Machine-learning estimates, not calculations

compound; theory; remark; result
film of lithium (110) on Si-terminated pentatungsten trisilicide (110) (W5Si3 type); surrogate r2SCAN+rVV10; this method has passed no lab check, and failed one on pairs that react; interfacial cleavage energy 2.14 J/m2
I4/mcm Nb5Si3(100) on Fm-3m Rb2SnCl6(100); surrogate r2SCAN+rVV10; this method failed a lab check: work of separation; work of separation (WoS) 0.52 J/m2
film of palladium (001) on boron oxide (01−11) (trigonal boria type); surrogate r2SCAN+rVV10; this method failed a lab check: a work of adhesion's change between two substrates; interfacial cleavage energy 0.5 J/m2
Sc3InN (110) [Pm-3m]/KNdTe2 (10-14) [R-3m]; surrogate r2SCAN+rVV10; this method failed a lab check: work of separation; work of separation (WoS) 1.03 J/m2